Surrogate-model predictions

R-3m Sb2Te3(0001) on P-3m1 CaMg2N2(0001) | ML-estimated r²SCAN+rVV10 | W_sep: 0.5 J/m2
trigonal Ti3O (10-10) deposited on rhombohedral Ga2O3 (10-11) | ML-estimated r²SCAN+rVV10 (remark: this method failed a lab check: work of separation) | W_sep: 3.47 J/m2
Fm-3m Co(110) on C2/c LaNbO4(110) | ML-estimated r²SCAN+rVV10 (remark: this method failed a lab check: work of separation) | W_sep: 1.03 J/m2
V(110) on BaSO4(100) (baryte structure) | ML-estimated r²SCAN+rVV10 (remark: this method failed a lab check: a work of adhesion's change between two substrates) | W_sep: 0.97 J/m2
F-43m TiNiSn(110) on R-3m BaTiF6(01-12) | ML-estimated r²SCAN+rVV10 | W_sep: 0.86 J/m2
hexagonal NbAu2 (10-10) deposited on hexagonal MoTe2 (0001) | ML-estimated r²SCAN+rVV10 (remark: this method failed a lab check: work of separation) | W_sep: 1.42 J/m2
tetragonal HfH2 (101) deposited on tetragonal Sr2Nb5O9 (001) | ML-estimated r²SCAN+rVV10 | W_sep: 1.55 J/m2
PbFCl-type LaSF (101) deposited on tetragonal BiOBr (001) | ML-estimated r²SCAN+rVV10 | W_sep: 0.45 J/m2
Fm-3m Cu(110) on R-3 BaSnF6(11-20) | ML-estimated r²SCAN+rVV10 (remark: this method failed a lab check: work of separation) | W_sep: 0.47 J/m2
orthorhombic Zn2SnO4 (001) [spinel (100)] deposited on cubic SrSe (100) | ML-estimated r²SCAN+rVV10 | W_sep: 1.13 J/m2
body-centered cubic Ta (110) deposited on orthorhombic La2TiO5 (100) | ML-estimated r²SCAN+rVV10 (remark: this method failed a lab check: work of separation) | W_sep: 2.02 J/m2
D03 Fe3Si (100) deposited on orthorhombic Cu3Sn (001) | ML-estimated r²SCAN+rVV10 | W_sep: 3.22 J/m2
B32 LiGa (111) deposited on orthorhombic Ag3Sn (100) | ML-estimated r²SCAN+rVV10 | W_sep: 1.12 J/m2
P63/mmc Nb2AlC(0001) on P21/c Co2Al9(101) | ML-estimated r²SCAN+rVV10 | W_sep: 4.36 J/m2
Zr-terminated CaZrO3 (010)–RuAl (110) interface | ML-estimated r²SCAN+rVV10 (remark: this method failed a lab check: a work of adhesion's change between two substrates) | W_sep: 1.65 J/m2
bcc Cr (100) deposited on cubic K2PtCl6 (100) | ML-estimated r²SCAN+rVV10 (remark: this method failed a lab check: work of separation) | W_sep: 1.32 J/m2
tetragonal Y2BiO2 (001) deposited on rhombohedral BaSiF6 (11-20) | ML-estimated r²SCAN+rVV10 (remark: this method failed a lab check: work of separation) | W_sep: 0.73 J/m2
hexagonal Ta2AlC (0001) deposited on orthorhombic Pt2Ge3 (100) | ML-estimated r²SCAN+rVV10 | W_sep: 4.08 J/m2
cubic Fe (110) deposited on cubic YPt3 (110) | ML-estimated r²SCAN+rVV10 | W_sep: 4.49 J/m2
tetragonal ZrAl3 (001) deposited on body-centered cubic V (100) | ML-estimated r²SCAN+rVV10 | W_sep: 3.73 J/m2
cubic PmPo (100) deposited on cubic KBr (100) | ML-estimated r²SCAN+rVV10 (remark: this method failed a lab check: work of separation) | W_sep: 0.57 J/m2
Pm-3m ScRh3(110) on Pm-3m KZnF3(100) | ML-estimated r²SCAN+rVV10 (remark: this method failed a lab check: work of separation) | W_sep: 1.76 J/m2
ScN (001)–Pb (111) interface | ML-estimated r²SCAN+rVV10 (remark: this method failed its lab check) | W_sep: 0.62 J/m2
hexagonal Ti (10-10) deposited on face-centered cubic Pd (100) | ML-estimated r²SCAN+rVV10 | W_sep: 5.49 J/m2
MoSi2 (101)–Ni (111) interface | ML-estimated r²SCAN+rVV10 (remark: this method has passed no lab check, and failed one on pairs that react) | W_sep: 4.47 J/m2
I4/mcm W5Si3(100) on Fm-3m NbC(100) | ML-estimated r²SCAN+rVV10 | W_sep: 2.09 J/m2
Na(110) on CaMoO4(001) (scheelite structure) | ML-estimated r²SCAN+rVV10 (remark: this method failed a lab check: a work of adhesion's change between two substrates) | W_sep: 0.6 J/m2
cubic Mg2Si (110) deposited on cubic BeSe (110) | ML-estimated r²SCAN+rVV10 | W_sep: 0.45 J/m2
Pnma Ru2Si(010) on Im-3m Na(110) | ML-estimated r²SCAN+rVV10 | W_sep: 1.53 J/m2
monoclinic Ta2Te3 (20-1) deposited on CsCl-type TbMg (111) | ML-estimated r²SCAN+rVV10 | W_sep: 1.73 J/m2
CrB-type TaB (111) deposited on rhombohedral MoS2 (0001) | ML-estimated r²SCAN+rVV10 (remark: this method failed a lab check: work of separation) | W_sep: 1.01 J/m2
orthorhombic perovskite CaMnO3 (010) deposited on tetragonal WO3 (001) | ML-estimated r²SCAN+rVV10 | W_sep: 0.98 J/m2